# Estimates from a network trained on simulations (not simulated directly)

ML-r²SCAN+U shifted to the HSE06 gap gives K$_3$MoO$_8$P$_2$ (P2$_1$/c, No. 14) a RI at 589 nm (along c) of 1.72.
ML-r²SCAN+rVV10 shifted to the HSE06 gap predicts that SrAg2Te2 (C2/c) has a RI at 589 nm (along c) of 3.34.